{"compound": "Cs4Na3Ta2AgO10", "space_group": "No. 1", "method": "ML-r2SCAN+rVV10", "mean lattice thermal conductivity with one isotope of each element at 300 K by the Boltzmann equation in r2SCAN [W/(m K)]": 0.87}
{"compound": "GdFeIn2", "space_group": "P63/mmc", "method": "ML-r²SCAN", "shear modulus [GPa]": 36.8}
{"compound": "Pb (100) [Fm-3m]/NaMgF3 (001) [Pnma]", "method": "ML-r2SCAN+rVV10 with HSE06 band edges", "remark": "this method failed a lab check", "electron barrier [eV]": 3.05}
{"compound": "I6H8CaN2O8Pt2", "space_group": "No. 2", "method": "ML-r2SCAN+rVV10", "mean electron mass [electron masses]": 1.24}
{"compound": "CsLaSiO4", "space_group": "No. 19", "method": "ML-HSE", "predicted band gap [eV]": 6.33}
{"compound": "amorphous SiO2/HfO2 with an oxide layer of 75% U and 25% Th", "method": "ML-r²SCAN", "remark": "a learned potential made the glass; this method failed a lab check; the HfO2 is largely crystalline", "threshold shift [V]": -0.243}
{"compound": "La4Cu3V2O14", "space_group": "P-1", "method": "ML-r²SCAN", "bulk modulus [GPa]": 104}
{"compound": "InTeO3", "space_group": "P-1", "system": "(001) surface, from the bulk band edges", "method": "ML-HSE", "ionization potential [eV]": 5.79}